Surrogate-model predictions

cubic Mo3Ge (100)/orthorhombic SrCO3 (101) stack by ML-r2SCAN+rVV10 (remark: this method failed a lab check: work of separation) -> work of separation 1 J m-2
anti-ThCr2Si2-type La2BiO2 (101)/orthorhombic Y3Ge5 (001) stack by ML-r2SCAN+rVV10 -> work of separation 1.4 J m-2